Properties predicted by machine learning for materials that may not exist.

ML-r²SCAN run on Rh5SnP (No. 123), neutral rhodium vacancy (VRh), Rh-rich limit finished: E_form = 0.97 eV
ML-r2SCAN+U+rVV10 run on CrF4 (No. 14), neutral chromium vacancy (VCr), Cr-rich limit finished: E_form = 13.52 eV
ML-r²SCAN run on Ag2AlBO4 (No. 2), neutral oxygen vacancy (VO), O-rich limit finished: E_form = 3.93 eV
ML-r²SCAN run on BaGe5O11 (No. 14), neutral germanium vacancy (VGe), Ge-rich limit finished: E_form = 9.32 eV
ML-r²SCAN run on Sr2GeO4 (No. 14), neutral germanium vacancy (VGe), Ge-rich limit finished: E_form = 8.85 eV
ML-r²SCAN run on Zr2GeSn3 (No. 59), neutral tin vacancy (VSn), Sn-rich limit finished: E_form = 0.96 eV
ML-r2SCAN+rVV10 run on HgZnTe2 (No. 1), neutral tellurium vacancy (VTe), Te-rich limit finished: E_form = 1.67 eV
ML-r²SCAN run on Ag2SeO3 (No. 12), neutral silver vacancy (VAg), Ag-rich limit finished: E_form = 0.73 eV
ML-r²SCAN run on Ta3V3C (No. 123), neutral vanadium vacancy (Vac_V), V-rich limit finished: E_form = 2.66 eV
ML-r2SCAN+rVV10 run on Ba4Sn12LaAsS16 (No. 2), neutral sulfur vacancy (VS), S-rich limit finished: E_form = 2.48 eV
ML-r²SCAN run on NaVS2 (No. 98), neutral vanadium vacancy (Vac_V), V-rich limit finished: E_form = 3.46 eV
ML-r²SCAN run on TiIn2Ge (Pc), neutral Ti vacancy, Ti-rich finished: E_form = 1.46 eV
ML-r²SCAN run on Ti8CrSi6Au2C4 (No. 10), neutral gold vacancy (VAu), Au-rich limit finished: E_form = 0.73 eV
ML-r²SCAN run on LaGaSe2 (No. 166), neutral selenium vacancy (VSe), Se-rich limit finished: E_form = 4.12 eV
ML-r²SCAN run on BaLaCuTeSeS (No. 62), neutral barium vacancy (VBa), Ba-rich limit finished: E_form = 5.61 eV
ML-r²SCAN run on Mg2RhIr (No. 225), neutral rhodium vacancy (VRh), Rh-rich limit finished: E_form = 0.94 eV
ML-r²SCAN run on NiGe4 (No. 123), neutral germanium vacancy (VGe), Ge-rich limit finished: E_form = 0.26 eV
ML-r²SCAN run on Ti2V3Fe (R-3m), neutral V vacancy, V-rich finished: E_form = 2.78 eV
ML-r2SCAN+U run on YCr3Al4O12 (No. 204), neutral chromium vacancy (VCr), Cr-rich limit finished: E_form = 8.56 eV
ML-r²SCAN run on MgAlOP (No. 29), neutral oxygen vacancy (VO), O-rich limit finished: E_form = 6.38 eV
ML-r²SCAN run on Be3TlAs (No. 221), neutral arsenic vacancy (VAs), As-rich limit finished: E_form = 2.53 eV
ML-r2SCAN+rVV10 run on ZnGaSbS (No. 160), neutral antimony vacancy (VSb), Sb-rich limit finished: E_form = 2.31 eV
ML-r²SCAN run on Y2Si2O7 (No. 92), neutral oxygen vacancy (VO), O-rich limit finished: E_form = 5.99 eV
ML-r2SCAN+U run on SnP2O7 (No. 4), neutral oxygen vacancy (VO), O-rich limit finished: E_form = 4.29 eV
ML-r²SCAN run on Nd5Pt3 (No. 130), neutral platinum vacancy (VPt), Pt-rich limit finished: E_form = 2.83 eV
ML-r²SCAN run on Sc2Zr3N4 (No. 164), neutral zirconium vacancy (VZr), Zr-rich limit finished: E_form = 3.49 eV
ML-r²SCAN run on HfTi2C3 (Cmm2), neutral Ti vacancy, Ti-rich finished: E_form = 7.26 eV
ML-r2SCAN+rVV10 run on Al2BeSe4 (No. 62), neutral selenium vacancy (VSe), Se-rich limit finished: E_form = 3.60 eV
ML-r²SCAN run on ZrPd4Sn (No. 216), neutral palladium vacancy (VPd), Pd-rich limit finished: E_form = 1.09 eV
ML-r²SCAN run on Sr2Pt7ZnP3 (No. 119), neutral zinc vacancy (VZn), Zn-rich limit finished: E_form = 2.21 eV
ML-r2SCAN+rVV10 run on Mg2TeSe (No. 160), neutral magnesium vacancy (VMg), Mg-rich limit finished: E_form = 4.33 eV
ML-r²SCAN run on SrCo4Zn8 (No. 139), neutral strontium vacancy (VSr), Sr-rich limit finished: E_form = 1.90 eV